Surrogate-model predictions for known or invented materials (not calculations):

When C4H10Cu2O6P2 [P2_1/c, No. 14] is calculated with ML-r²SCAN+rVV10, the electron effective mass is 20 mₑ.
When C9H7BrO2 [P1, No. 1] is calculated with ML-r²SCAN+rVV10, the electron effective mass is 6 mₑ.
We ran ML-r²SCAN+U on MgNiGeO4 [Imma] and found that its electron effective mass is 0.4 mₑ.
We ran ML-r²SCAN+rVV10 on ordered K1.5Na0.5HfTe3 [C2/c, No. 15] and found that its electron effective mass is 0.9 mₑ.
We ran ML-r²SCAN+rVV10 on TlAgSc2Te4 [Cmcm] and found that its electron effective mass is 0.7 mₑ.
When MgAl12O19 [P6_3/mmc, No. 194] is calculated with ML-r2SCAN, the electron effective mass is 0.4 mₑ.
We ran ML-r2SCAN on SrMg2Si2O7 [C2/c] and found that its electron effective mass is 0.5 mₑ.
We ran ML-r2SCAN on TiBiOsAl [F-43m, No. 216] and found that its electron effective mass is 0.6 mₑ.